Estimates, from a fitted model

compound | ML-estimated bandgap [eV]
Ge0.38Sn0.62O2 is 3.93
K0.6Na0.4Ag2SbS4 is 2.19
Eu3P2S8 is 2.33
CdLi2GeSe4 is 2.20
Ag9AlS6 is 1.36
BiNbSr2O6 is 2.88
AlP0.43Sb0.57 is 1.75
CsGe5As0.75B0.25O12 is 4.51